compound, method, electron barrier [eV]
film of copper (111) on Mg-terminated potassium magnesium fluoride (001), ML-r2SCAN+rVV10 with HSE06 band edges, 4.87